Surrogate-model predictions for real and hypothetical materials

| compound | space group | functional | valence spin splitting [meV] |
|---|---|---|---|
| Sb₂OS₂ | C2/m | ML-r2SCAN + spin-orbit coupling | 0.00 |